* NaLi3CaEu4Cd3Si4O16F8 (#5): ML-DFT-HSE06 FM stabilisation energy against the most favourable competing order -2 meV per magnetic atom
* Rh5Sn2Ge (#55): ML-DFT-r2SCAN optical absorption per unit volume of a small spherical particle in water between 700 and 1350 nm 3.66 μm²/μm³
* RaCu2Sn2 (#12): ML-r²SCAN+U total magnon bandwidth W_mag 107 meV
* C12H12Br2CdN2 (#15): ML-r²SCAN+SOC conduction-electron spin splitting 0.0 meV